- K16SnTh7Se24 in Cm: ML-DFT-HSE06 predicted bandgap 1.8 eV
- Cmcm YSi(001) on C2/c BiVO4(010): ML-r2SCAN+rVV10 (remark: this method failed a lab check) ideal work of separation 1.7 J m⁻²
- In0.875Ga0.125As/AlSb on InP(001): ML-HSE06+SOC (remark: this method failed a lab check) conduction band offset (second layer relative to the first layer) 1.0 eV
- Hf2Ta4VC7 in P-6m2, (11-26) surface: ML-DFT-r2SCAN surface energy per unit area 2.5 J m⁻²